Values estimated by a neural network for materials that may not exist:

ML-DFT-r2SCAN run on cubic perovskite NaSbO₃ finished: me* = 0.226 mₑ
ML-r²SCAN+rVV10 run on C₆H₁₇BClN in P2₁ finished: me* = 1.50 mₑ
ML-r²SCAN+U run on Cs₂AgMnO₄ in P2₁/m finished: me* = 4.5 mₑ
ML-DFT-r2SCAN run on Co9Ag35Ge3S7O22 in P1 finished: me* = 0.81 mₑ
ML-r²SCAN+U run on NiMnBiO₆ in P2₁/c finished: me* = 1.58 mₑ
ML-DFT-r2SCAN run on SrCuAsOSe₂ in C2/m finished: me* = 0.53 mₑ
ML-r²SCAN+rVV10 run on GaAsSe₃ in P1 finished: me* = 0.51 mₑ
ML-r²SCAN+rVV10 run on NaCaAgHg₃Cl₁₀ in R3̄m finished: me* = 0.50 mₑ
ML-r²SCAN+rVV10 run on ordered K₀.₅Rb₀.₅H₂SeI in Cc finished: me* = 0.42 mₑ
ML-r²SCAN+U run on Li₂NiMn₂AlO₈ in P2₁ finished: me* = 3.1 mₑ
ML-r²SCAN+U run on NaCaSnO₄ in P2₁/m finished: me* = 3.4 mₑ
ML-r²SCAN+U run on Ba2Sr6MnTi7O24 in Cmm2 finished: me* = 0.93 mₑ
ML-DFT-r2SCAN run on SrMn(CO₃)₂ in R3̄ finished: me* = 1.45 mₑ
ML-r²SCAN+rVV10 run on C6H4ClIO in P21/c finished: me* = 4.4 mₑ
ML-DFT-r2SCAN run on GeInS3 in P4 finished: me* = 0.44 mₑ
ML-r²SCAN+rVV10 run on Ba₂ClO₄F₃ in C2/c finished: me* = 1.85 mₑ
ML-DFT-r2SCAN run on Tl2TiF6 in P63mc finished: me* = 23.6 mₑ
ML-r²SCAN+rVV10, without spin-orbit coupling, over all directions run on Be3ZnSe4 in Im-3 finished: me* = 0.40 mₑ
ML-DFT-r2SCAN run on CaGa2S4 in I-4 finished: me* = 0.57 mₑ
ML-r²SCAN+rVV10 run on Rb₃Sb₅Pb₇F₃₈ in Ima2 finished: me* = 2.61 mₑ
ML-DFT-r2SCAN run on SrHf₄(AsO₄)₆ in R3̄ finished: me* = 0.57 mₑ
ML-DFT-r2SCAN run on Mg2ZnF6 in P42nm finished: me* = 0.55 mₑ
ML-r²SCAN+rVV10 run on KTaN₂ in P4/nmm finished: me* = 0.37 mₑ
ML-r²SCAN+rVV10 run on (F₁₂H₁₄N₂)I₂ in P1̄ finished: me* = 5.9 mₑ
ML-r²SCAN+rVV10 run on RbTl4Cl5 in Immm finished: me* = 0.53 mₑ
ML-r²SCAN+U run on MnHf(AsO₄)₂ in I4̄m2 finished: me* = 0.44 mₑ
ML-r²SCAN+rVV10 run on RbTlB₂Br₈ in R3̄ finished: me* = 1.44 mₑ
ML-r²SCAN+rVV10 run on MnCl₄·5H₂O in C2/c finished: me* = 0.67 mₑ
ML-DFT-r2SCAN run on NaZn2(BO3)Cl2 in R32 finished: me* = 0.50 mₑ
ML-r²SCAN+rVV10 run on PoH₆Pb₄C₁₀S₂O₆ in P3̄1c finished: me* = 0.66 mₑ
ML-r²SCAN+rVV10 run on CsAgCl₄ in C2/c finished: me* = 3.8 mₑ
ML-r²SCAN+rVV10 run on Rb₂Y₂USe₆ in C2/m finished: me* = 10.3 mₑ